# ML estimates for materials that may not exist

Formula	Symmetry	Method	633 nm reflectance [%]
InPt2PdHo3Ge2	R-3m	ML-r2SCAN	48.3